compound, space group, functional, remark, result
BaBe(PO4)F, P1, ML-DFT-r2SCAN, -, high-frequency relative permittivity 2.67
a-Te₀.₇₂Ge₀.₁₆La₀.₀₇Si₀.₀₅, -, ML-r2SCAN+rVV10, a learned potential made the glass, gravimetric density 5.37 g/cc